Estimates from a network trained on simulations for known or invented materials (not first-principles results).

Calculations on SrCs$_{2}$H$_{4}$ [P6$_{3}$/mmc, #194] with ML-r2SCAN meta-GGA yield a static permittivity of 9.